ML-DFT (r2SCAN) gives Au2HfGa (No. 225) a cohesion energy calculated with SO coupling of 4.47 eV per atom.
ML-DFT (r2SCAN) gives NbW2Sc (No. 71) (remark: probably metallic, and in good metals electrons carry most of the heat) a minimum lattice thermal conductivity of 0.814 W/mK.